Estimated by a model fitted to DFT

{"formula": "Fm-3m Ag(100) on R-3m LiPb(10-11)", "xc": "ML-r2SCAN+rVV10", "W_sep [J/m^2]": 1.36}
{"formula": "TaN(11-20) [P-6m2]/BaMg2As2(0001) [P-3m1] stack", "xc": "ML-r2SCAN+rVV10", "remark": "this method failed a lab check: work of separation", "W_sep [J/m^2]": 2.01}
{"formula": "KAs(001) [P2_12_12_1]/ZnF2(110) [P4_2/mnm] stack", "xc": "ML-r2SCAN+rVV10", "W_sep [J/m^2]": 0.75}
{"formula": "Pm-3m YbPd(111) on Fm-3m Co(100)", "xc": "ML-r2SCAN+rVV10", "W_sep [J/m^2]": 2.69}